Output of a DFT surrogate (not first-principles results).

Calculations on AgLa2IrO6(011) surface in P21/c (from the bulk band edges) with ML-HSE06 hybrid DFT yield a CBM depth below vacuum of 3.85 eV.
Calculations on NiGeCr2O6 in R3 with ML-r²SCAN+U and HSE06 yield an absolute hydrostatic piezoelectric constant dh of 0.46 pC/N.
With ML-GW (G₀W₀@r²SCAN), we obtain for ordered GeS0.75Se0.25 in R3m a predicted minimum direct energy gap of 1.26 eV.
Calculations on Zn2AuV in Cm with ML-r2SCAN meta-GGA yield a DOS at the Fermi level of 0.318 per eV per atom.
With ML-r2SCAN meta-GGA, we obtain for Na2BaPuF8 in I-4m2 a predicted minimum direct energy gap of 1.61 eV.
Calculations on Rb2F3 in C2/m with ML-HSE06 hybrid DFT yield a predicted band gap including spin-orbit coupling of 3.90 eV.
With ML-r2SCAN meta-GGA, we obtain for Ca2Rh4InSb3 in P-4m2 an average elastic wave velocity vm of 2.22 km/s.
With ML-r2SCAN meta-GGA, we obtain for Ho3Tm3Nb4Ru4 in P63/m (remark: 4f moments left out) a transport spin polarization of 1 %.
Calculations on Fr2NaCoF6 in C2/m with ML-r²SCAN+U+rVV10 yield an elastic stiffness constant C44 of 18.2 GPa.
With ML-r2SCAN meta-GGA, we obtain for Te4Ir3OsSe4 in I-4 a ratio of bulk to shear moduli (K/G) of 1.79.
With ML-r²SCAN+U and HSE06, we obtain for BaSrMn2F10 in C2/c an electronic polarizability αe of 14.7 Å³ per formula unit.
Calculations on MnTe2O8 in P-1 with ML-r²SCAN+U+rVV10 yield a m*_DOS (electrons) of 2.8 m_e.
Calculations on P-3m1 Ta2C(0001) on F-43m TbNiSb(110) with ML-r²SCAN+rVV10 yield a shortest nearest-neighbour distance across the interface of 2.54 angstrom.
Calculations on CoGaAl in Pnma with ML-r2SCAN meta-GGA yield an ε″ (interband, 1.25 eV) of 20.5.
Calculations on Ag4LiTe5 in I4/m with ML-r²SCAN+rVV10 yield an electrical resistivity times electron MFP of 15.1 ×10⁻¹⁶ Ω m².
With ML-r²SCAN+U and HSE06, we obtain for Fe(TiO3)F in P21/c a band center of the strongest IR absorption of 412 cm⁻¹.